Estimated by a model fitted to DFT

Q: What does surrogate r2SCAN give for the Ca_Al-V_Al pair in Al (fcc)?
A: The kinetic barrier to long-range diffusion is 1.15 eV.

Task: estimate the surrogate HSE06 result for palladium migration by the interstitial mechanism in La2O3 [P-3m1] (hexagonal, charge +2).
Answer: migration barrier 1.5 eV

Task: estimate the ML-predicted HSE06 result for S_i, q = +2 in ZnTe (zinc-blende).
Answer: migration energy 0.77 eV

Task: estimate the ML-r2SCAN result for diffusing Pd interstitials with charge 0 in LiTaO3 (rhombohedral).
Answer: diffusion barrier 0.8 eV

Task: estimate the ML-HSE06 result for the interstitial P atom in charge state -1 in SiC [F-43m] (3C).
Answer: migration barrier 1.67 eV

Q: What does ML-predicted r2SCAN give for interstitial Y atoms, q = +3 in MoS2 [P63/mmc] (bulk 2H)?
A: The migration barrier is 1.49 eV.

Q: What does estimated r2SCAN give for Mn on C moving with a neighbouring V_C with charge -2 in diamond?
A: The hopping barrier for long-range diffusion is 6.79 eV.

Q: What does surrogate r2SCAN give for Cu migration by the interstitial mechanism in ZrSiO4 [I41/amd] (zircon-type, charge 0)?
A: The activation energy for migration is 0.12 eV.

Q: What does estimated r2SCAN give for As on the O site paired with a O vacancy in the +1 charge state in In2O3 [Ia-3] (bixbyite)?
A: The diffusion barrier is 2.27 eV.

Q: What does ML-predicted HSE06 give for Mn on interstitial sites in charge state 0 in ZrO2 (monoclinic)?
A: The rate-limiting migration barrier is 2.49 eV.

Q: What does surrogate HSE06 give for Se migration by the vacancy mechanism in Si [Fd-3m] (diamond-cubic, on Si's site, paired with a vacancy of Si, charge +2)?
A: The migration barrier is 1.64 eV.

Task: estimate the surrogate r2SCAN result for Cl substituting N and migrating via a N vacancy in the +1 charge state in GaN (wurtzite).
Answer: kinetic barrier to long-range diffusion 4.32 eV

Q: What does surrogate HSE06 give for interstitially diffusing W in charge state +1 in HfO2 [P21/c] (monoclinic)?
A: The rate-limiting migration barrier is 3.08 eV.

Task: estimate the ML-HSE06 result for diffusing Br interstitials with charge -1 in ZnSe (zinc-blende).
Answer: migration enthalpy 0.78 eV

Q: What does ML-r2SCAN give for Ca_Ge with a neighbouring V_Ge in the +2 charge state in Ge (diamond-cubic)?
A: The rate-limiting migration barrier is 1.65 eV.

Q: What does surrogate r2SCAN give for Ti(i)(0) in wurtzite BeO?
A: The rate-limiting migration barrier is 1.18 eV.

Task: estimate the estimated r2SCAN result for Ge hopping via vacancies in ZnO [P63mc] (wurtzite, on Zn's site, paired with a vacancy of Zn, charge 0).
Answer: energy barrier for diffusion (excluding formation) 1.69 eV

Q: What does ML-estimated r2SCAN give for helium migration by the interstitial mechanism in MgO [Fm-3m] (rock-salt, charge +2)?
A: The kinetic barrier to long-range diffusion is 1.14 eV.

Task: estimate the ML-estimated r2SCAN result for Mo_int(+2) in quartz-type GeO2.
Answer: activation energy for migration 1.3 eV

Task: estimate the ML-predicted r2SCAN result for As-site N with an adjacent As vacancy carrying total charge +1 in AlAs [F-43m] (zinc-blende).
Answer: migration barrier 2.68 eV

Q: What does ML-estimated HSE06 give for Fe_i with charge +3 in WSe2 (bulk 2H)?
A: The migration barrier is 1.05 eV.

Task: estimate the ML-estimated HSE06 result for Te_O–V_O pair with charge +2 in SnO2 [P42/mnm] (rutile).
Answer: energy barrier for diffusion (excluding formation) 2.71 eV

Q: What does ML-estimated HSE06 give for interstitial Mo diffusion in SnO [P4/nmm] (tetragonal, charge 0)?
A: The activation energy for migration is 1.19 eV.

Q: What does surrogate r2SCAN give for interstitially diffusing Sb carrying total charge +3 in GaP [F-43m] (zinc-blende)?
A: The migration barrier is 1.57 eV.

Task: estimate the ML-HSE06 result for interstitial Re in charge state +2 in SrTiO3 (tetragonal).
Answer: long-range migration barrier 2.1 eV

Task: estimate the ML-estimated r2SCAN result for interstitial Be [0] in SiO2 (α-quartz).
Answer: migration enthalpy 1.45 eV

Task: estimate the estimated r2SCAN result for the +2 state of Fe_Ga bound to a nearest-neighbour Ga vacancy in GaAs [F-43m] (zinc-blende).
Answer: rate-limiting migration barrier 2.36 eV

Q: What does ML-r2SCAN give for interstitial Se atoms in the 0 charge state in Y2O3 [Ia-3] (bixbyite)?
A: The energy barrier for diffusion (excluding formation) is 1.14 eV.

Q: What does ML-estimated r2SCAN give for vacancy-mediated In diffusion in Ir [Fm-3m] (fcc, on Ir's site, paired with a vacancy of Ir)?
A: The migration barrier is 2.69 eV.

Q: What does surrogate HSE06 give for interstitial Hf atoms in the +2 charge state in wurtzite AlN?
A: The energy barrier for diffusion (excluding formation) is 1.96 eV.

Task: estimate the ML-estimated HSE06 result for Sn_Zn–V_Zn pair, q = -2 in ZnS [F-43m] (zinc-blende).
Answer: migration barrier 1.61 eV

Q: What does ML-estimated HSE06 give for the Ni_B–V_B complex [0] in zinc-blende BAs?
A: The activation energy for migration is 3.49 eV.